Estimates, from a fitted model

Table. ML-estimated highest phonon frequency [cm⁻¹].
CsSbO$_3$ (space group #221) is 657
TiCdS$_3$ is 387
MnGeTl$_2$S$_4$ is 408
Sr3W4O15 is 939
VKOI$_4$ is 643
Ba$_5$Ge$_2$SO$_{12}$ (space group #62) is 1019
Ru$_4$Y$_2$Sr$_6$O$_{17}$ is 733
Rb2Cs2Br6 is 154
CdGeCO$_3$F is 1430
NaLi$_2$P is 394
Zr0.7Cd0.3O2 is 740
NaRb2InF6 is 503
IrCu$_2$Na$_2$Br$_{10}$ is 270
Sr$_2$BaTeO$_6$ is 733
Sr$_2$SMoO$_6$ is 1037
MnCl3 is 371
Cr$_3$Cd$_2$K$_2$O$_{12}$ is 948
MgY2Te4 is 225
VCs$_2$NaS$_4$ (space group #70) is 491
Al$_3$CsBa$_2$Te$_3$Br$_8$ is 388
In$_3$Rb$_5$Na$_4$O$_9$ is 563
BiAsSe$_4$ is 291
Mg$_{13}$C$_2$ is 507
W2Pt2C3 (space group C2/m) is 906
WMnRuO$_7$ is 911
Ca$_2$Fe$_{0.7}$Ni$_{0.3}$WO$_6$ is 824
Cu$_2$WNiO$_6$ is 843
KLuO2 is 495
MgI$_{0.2}$Br$_{1.8}$ is 307
FeZn$_2$ClO$_3$ is 700
Ta4Ca3Te16 is 221
Eu$_{0.9}$Cr$_{0.1}$Cu$_{1.75}$P$_2$ is 364